Machine-learning estimates for possibly hypothetical materials (not simulated directly).

Task: estimate the ML-r2SCAN meta-GGA result for Ca2Ni3Ga5 (space group Ibam, #72).
Answer: absorption of a small sphere in water (700 to 1350 nm) 5.10 μm²/μm³